Surrogate-model predictions

{"formula": "4H-SiC", "sg": "P63mc", "case": "tin at a carbon site paired with a manganese interstitial", "xc": "ML-estimated HSE06", "binding energy (positive if they attract) (Sn_C(0) + Mn_i(0) → Sn_C–Mn_i(0)) [eV]": 0.3}
{"formula": "bulk 2H-WSe2", "case": "Ca_W-Ti_W pair", "xc": "ML-predicted HSE06", "fixed-charge binding energy (q = -3) [eV]": -0.43}
{"formula": "monoclinic ZrO2", "case": "C on O's site next to S on O's site", "xc": "ML-estimated HSE06", "binding energy, neutral complex from neutral partners [eV]": 1.53}
{"formula": "alpha-quartz silicon(IV) oxide", "case": "pair made of sodium in an interstitial position and vanadium in an interstitial position", "xc": "surrogate hybrid DFT (HSE06)", "binding energy (energy released on pairing) for neutral defects [eV]": 2.62}
{"formula": "In2O3", "case": "H interstitial [-1], bixbyite", "xc": "ML-HSE06", "activation energy for migration [eV]": 1.42}
{"formula": "polar orthorhombic HfO2", "sg": "Pca21", "case": "one F atom in place of a host O atom next to an extra Mn atom between lattice sites", "xc": "ML-estimated HSE06", "fixed-charge binding energy (q = +2) [eV]": -0.1}
{"formula": "wurtzite GaN", "sg": "P63mc", "case": "nearest-neighbour pair of the Na-on-Ga substitution and one Mg atom in place of a host Ga atom", "xc": "ML-HSE06", "binding energy, neutral complex from neutral partners [eV]": 0.82}
{"formula": "α-Al2O3", "case": "C_Al-Ni_i pair", "xc": "ML-predicted HSE06", "neutral complex dissociation energy [eV]": 2.69}
{"formula": "zinc-blende ZnTe", "case": "diffusing Re interstitials in the -1 charge state", "xc": "surrogate r2SCAN", "long-range migration barrier [eV]": 1.18}
{"formula": "diamond cubic Si", "sg": "Fd-3m", "case": "P on Si's site next to interstitial Co", "xc": "ML-HSE06", "remark": "shallow levels aren't counted", "depth of the +2/+1 level below the CBM [eV]": 0.54}
{"formula": "diamond (C)", "case": "1NN complex of one In atom in place of a host C atom with one Li atom in an interstitial position", "xc": "ML-predicted HSE06", "binding energy for In_C(-1) + Li_i(0) → In_C–Li_i(-1) [eV]": 1.61}
{"formula": "Hf0.5Zr0.5O2 in hafnia's polar orthorhombic form, with Hf and Zr in alternate (001) planes", "case": "S_O substitution beside substitutional Fe on the Zr sublattice", "xc": "ML-HSE06", "binding energy (positive if they attract) (Fe_Zr(0) + S_O(+4) → Fe_Zr–S_O(+4)) [eV]": 2.13}